Machine-learning estimates, not calculations

β-Ga2O3 (space group C2/m), complex of the oxygen self-interstitial and an interstitial copper atom by ML-predicted HSE06 hybrid DFT → association energy for Cu_i (q = +1) + O_i (q = -1) ⇌ (Cu_i–O_i) (q = 0) (energy cost of separating the pair) 1.25 eV
ferroelectric orthorhombic HfO2, complex of an interstitial vanadium atom and lutetium incorporated on the hafnium sublattice by ML-predicted HSE06 hybrid DFT (remark: shallow levels aren't counted) → charge-state transition level (+/0) referenced to the VBM 3.47 eV
4H-SiC, complex of a silicon monovacancy and palladium incorporated on the silicon sublattice by ML-predicted HSE06 hybrid DFT (remark: shallow levels aren't counted) → charge-state transition level (0/−) referenced to the VBM 1.22 eV
quartz-type GeO2, complex of titanium incorporated on the germanium sublattice and niobium incorporated on the germanium sublattice by surrogate HSE06 hybrid DFT → association energy for neutral defects (energy cost of separating the pair) 0.21 eV
Sc2O3 (space group Ia-3), Ge migration by the interstitial mechanism, bixbyite, charge +4 by ML-predicted r2SCAN meta-GGA → migration barrier 2.09 eV
HfZrO4 (space group Pc), complex of tellurium incorporated on the oxygen sublattice and nitrogen incorporated on the oxygen sublattice, an ordered alloy by estimated HSE06 hybrid DFT (remark: shallow levels aren't counted) → charge-state transition level (3+/+) under the CBM 3.61 eV
wurtzite ZnO, complex of sulfur incorporated on the oxygen sublattice and manganese incorporated on the zinc sublattice by ML-predicted HSE06 hybrid DFT → association energy for Mn_Zn (q = 0) + S_O (q = 0) ⇌ (Mn_Zn–S_O) (q = 0) (energy cost of separating the pair) 0.13 eV
Cu2O (space group Pn-3m), Nb on Cu's site next to Zr on Cu's site by estimated HSE06 hybrid DFT → association energy for Nb_Cu (q = 0) + Zr_Cu (q = +1) ⇌ (Nb_Cu–Zr_Cu) (q = +1) (energy cost of separating the pair) 0.58 eV
monoclinic ZrO2 (space group P2_1/c), complex of an interstitial copper atom and an interstitial chromium atom by surrogate HSE06 hybrid DFT (remark: shallow levels aren't counted) → charge-state transition level (3+/2+) referenced to the VBM 2.61 eV
c-BN, complex of selenium incorporated on the nitrogen sublattice and beryllium incorporated on the boron sublattice by surrogate HSE06 hybrid DFT → association energy for Be_B (q = -1) + Se_N (q = +1) + h⁺ ⇌ (Be_B–Se_N) (q = +1) (energy cost of separating the pair) 1.11 eV
α-Al2O3, complex of an interstitial copper atom and chlorine incorporated on the oxygen sublattice by ML-HSE06 hybrid DFT → association energy for neutral defects (energy cost of separating the pair) 2.62 eV
zinc blende SiGe, complex of an interstitial copper atom and aluminum incorporated on the germanium sublattice, an ordered alloy by ML-HSE06 hybrid DFT → association energy for neutral defects (energy cost of separating the pair) 1.63 eV